According to an ML model of a dielectric-dependent hybrid+SOC, β-Al1.5Ga0.5O3/β-In0.5Ga1.5O3 on β-Ga2O3(001) (remark: this method failed a lab check) has a conduction-band offset (β-In₀.₅Ga₁.₅O₃ minus β-Al₁.₅Ga₀.₅O₃) of -1.59 eV.

According to ML-HSE06+SOC, the InGaAs (31.25% In)/In₀.₁₂₅Ga₀.₈₇₅As₀.₅₆₂₅Sb₀.₄₃₇₅ heterojunction, coherently strained to (001)-oriented In₀.₃₇₅Al₀.₆₂₅As (remark: this method failed a lab check) has a valence-band offset (In₀.₃₁₂₅Ga₀.₆₈₇₅As minus In₀.₁₂₅Ga₀.₈₇₅As₀.₅₆₂₅Sb₀.₄₃₇₅) of -0.42 eV.

At the ML-r²SCAN level, Be₈Li₂As₃P₃ (C2/m) shows a hole effective mass of 0.42 m_0.

At the ML-HSE06 level, Ca₂MnP₂O₈(011) (P2₁/c) (from the bulk band edges) shows an ionisation energy of 6.02 eV.